Machine-learning estimates, not calculations

{"formula": "P-1 Nb2Se9(010) on P-3m1 SrZn2As2(10-11)", "xc": "ML-predicted r2SCAN+rVV10", "ideal work of separation (W_sep) [J/m²]": 0.46}
{"formula": "Pm-3m PdCu3(100) on a R-3c Ga2O3(01-12) substrate", "xc": "ML-predicted r2SCAN+rVV10", "remark": "this method failed a lab check: work of separation", "ideal work of separation (W_sep) [J/m²]": 1.68}
{"formula": "P6/mmm HfB2(11-20) on I4/mcm Mo2B(001)", "xc": "ML-predicted r2SCAN+rVV10", "ideal work of separation (W_sep) [J/m²]": 4.92}
{"formula": "P2_1/c Pt5Se4(001) on a R-3m RbNdSe2(10-14) substrate", "xc": "ML-predicted r2SCAN+rVV10", "remark": "this method failed a lab check: work of separation", "ideal work of separation (W_sep) [J/m²]": 0.71}
{"formula": "Pm-3m BaSnO3(110) on a P2_1/c Ca3WO6(001) substrate", "xc": "ML-predicted r2SCAN+rVV10", "ideal work of separation (W_sep) [J/m²]": 1.44}
{"formula": "P-3m1 Ti2O(01-11) on I-42d MgGeP2(001)", "xc": "ML-predicted r2SCAN+rVV10", "remark": "this method failed a lab check: work of separation", "ideal work of separation (W_sep) [J/m²]": 2.24}
{"formula": "P6_222 TaGe2(10-11) on a Fm-3m Rh(110) substrate", "xc": "ML-predicted r2SCAN+rVV10", "ideal work of separation (W_sep) [J/m²]": 4.69}
{"formula": "P4/nmm TaMoN(001) on a P4_2/mnm TiO2(100) substrate", "xc": "ML-predicted r2SCAN+rVV10", "remark": "this method failed a lab check: work of separation", "ideal work of separation (W_sep) [J/m²]": 1.86}